Rough figures, taken from calculations and perturbed at random

approximate r2SCAN gives Zr_Ag with a neighbouring V_Ag in fcc Ag a rate-limiting migration barrier (in all three dimensions) of 0.75 eV. approximate r2SCAN gives interstitially diffusing N in charge state +1 in GeO2 (rutile) a migration barrier (in all three dimensions) of 1.37 eV. approximate r2SCAN gives mobile interstitial K [+1] in ZnS (F-43m) (zinc-blende) (remark: The lowest form's or the saddle's largest moves, in the smaller cell and then in HSE06, add up to over 0.8 Å, so HSE06's value is less sure) a rate-limiting migration barrier (in all three dimensions) of 0.25 eV. approximate r2SCAN gives mobile interstitial Fe with charge +3 in rutile SnO2 (unpaired electrons: 5) a hopping barrier for long-range diffusion (along [0 0 1]) of 0.23 eV. approximate r2SCAN gives vacancy-mediated Al_Si (V_Si partner), q = 0 in silicon (unpaired electrons: 1) a hopping barrier for long-range diffusion (in all three dimensions) of 1.22 eV. approximate r2SCAN predicts that the -1 state of F_i in InGaZnO4 (P2/m) (ordered crystalline) has an energy barrier for diffusion (excluding formation) (along [0 1 0]) of 0.75 eV. approximate r2SCAN predicts that Co interstitial with charge +3 in Al2O3 (corundum) (remark: At the highest saddle the closed shell isn't the lowest electronic state; If the spin changes on the way, to 4 unpaired electrons, the barrier in r2SCAN in the smaller cell could be as low as 4.15 eV; If the spin changes on the way, to 2 unpaired electrons, the barrier in r2SCAN could be as low as 3.87 eV; If the spin changes on the way, to 2 unpaired electrons, the barrier in HSE06 could be as low as 3.60 eV) has a diffusion barrier (along [0 0 1]) of 5.02 eV. approximate HSE06 gives interstitial cobalt diffusion in HfO2 (P21/c) (monoclinic, charge +2, unpaired electrons: 1) (remark: If the spin changes on the way, to 3 unpaired electrons, the barrier in r2SCAN could be as low as 3.10 eV; If the spin changes on the way, to 3 unpaired electrons, the barrier in HSE06 could be as low as 2.89 eV) a migration energy (along [1 0 1]) of 3.59 eV. approximate r2SCAN predicts that vacancy-mediated In diffusion in ZrN (Fm-3m) (rock-salt, on Zr's site, paired with a vacancy of Zr) has a hopping barrier for long-range diffusion (in all three dimensions) of 4.12 eV. approximate HSE06 predicts that interstitial lanthanum diffusion in BN (P63/mmc) (hexagonal, charge +3) has a migration barrier (within the (0 0 1) plane) of 0.69 eV. approximate HSE06 gives Sn(i) [+4] in YOF (rhombohedral) (remark: The r2SCAN search in the smaller supercell gave a path whose top lies 0.7 eV above this path's highest saddle in that same cell; In r2SCAN a form with the displaced host atom further from the guest, or the host further rearranged, lies up to 0.1 eV below the lowest compact form; In r2SCAN the search met a form with two or more host atoms on other elements' sites, 3.7 eV under the path's top; The r2SCAN search in 96 sites also met a path whose top is at only about 2.3 eV; The lowest form's or the saddle's largest moves, in the smaller cell and then in HSE06, add up to over 0.8 Å, so HSE06's value is less sure) a diffusion barrier (within the (0 0 1) plane) of 2.94 eV. approximate HSE06 gives mobile interstitial Si carrying total charge 0 in zinc-blende GaAs a migration barrier (in all three dimensions) of 0.76 eV. approximate r2SCAN gives Sc_B with a neighbouring V_B with charge -3 in zinc-blende BAs a migration energy (in all three dimensions) of 3.45 eV. approximate r2SCAN gives interstitial Zn, q = 0 in MgO (rock-salt) a migration barrier (in all three dimensions) of 0.95 eV.